Learned estimates of DFT results (not first-principles results).

At the ML-DD-r2SCANH with spin-orbit coupling level, SrSiP$_{2}$ (C2/c) shows a predicted band gap of 1.91 eV.
At the ML-r2SCAN+U level, MgCoO3 (P-1) shows a shear modulus μ of 92 GPa.
According to ML-r2SCAN+U, copper yttrium titanium oxide (CuYTiO4) (P4mm) has a predicted band gap of 1.06 eV.
According to ML-r2SCAN+rVV10, a-Te$_{67}$S$_{14}$Si$_{13}$Ge$_{6}$ (remark: a learned potential made the glass) has an elastic modulus (E) of 17.5 GPa.
According to ML-r2SCAN+rVV10, BaSiN$_{2}$ (I-42d) (at a temperature of 300 K) has a lattice contribution to thermal conductivity in the isotopically pure limit of 10.0 W/m·K.
At the ML-r²SCAN level, the (12-32) facet of SrAg$_{3}$Au$_{8}$ (R3m) shows a surface energy σ of 0.90 J/m^2.
According to ML-r²SCAN, TiCo$_{14}$Ga (Amm2) has a bulk elastic modulus of 192 GPa.
According to ML-r²SCAN, a neutral oxygen vacancy in YTa$_{3}$O$_{9}$ (Pnma) (oxygen-rich environment) has a defect formation enthalpy ΔH$_{f}$ of 5.91 eV.
At the ML-DD-RSH-CAM level, a selenium dopant on an arsenic site in SrGa$_{2}$As$_{2}$ (P2/m) (remark: further charges may be stable) shows an E(0/+1) - E$_{VBM}$ of 0.83 eV.
At the ML-r²SCAN level, the (130) surface of Gd3MnB7 (Cmcm) shows an E$_{vac}$ − E$_{F}$ of 3.31 eV.
At the ML-r2SCAN+rVV10 with HSE06 band edges level, Pbam Ru5Si3(010) on Fm-3m HfO2(111) (remark: this method failed a lab check) shows an n-type barrier height of 1.94 eV.
According to ML-r²SCAN, TmAl$_{28}$Cd$_{3}$Ga$_{21}$ (P4mm) has an intraband plasma frequency of 6.43 eV.
According to ML-r2SCAN+U, CuH10As4O16 (P-1) has a heat of formation of -1.23 eV per atom.
According to ML-r²SCAN, NaAg$_{5}$In$_{7}$ (Imm2) has a bulk elastic modulus of 60 GPa.
At the ML-r²SCAN level, K7Na2CuTe (P-6m2) shows a shear modulus μ of 3.60 GPa.
According to ML-r2SCAN+rVV10 with HSE06 band edges, the cubic LiF(100)/orthorhombic LaAsTe(100) heterojunction, lattice match 3 has a VBM of the film relative to the substrate of -6.99 eV.